These calculated values have been blurred a little, so none is exact

According to approximate HSE06, an oxygen interstitial in bixbyite In2O3 [Ia-3] has a transition level above valence band (+2/+1) of 1.19 eV.